Surrogate-model predictions

* film of WC(112̄0) on SrZnO₂(100): ML-estimated r2SCAN+rVV10 (remark: this method failed a lab check: work of separation) work of separation W_sep 1.41 J m-2
* film of Rh(100) on TaB(111): ML-estimated r2SCAN+rVV10 work of separation W_sep 5.82 J m-2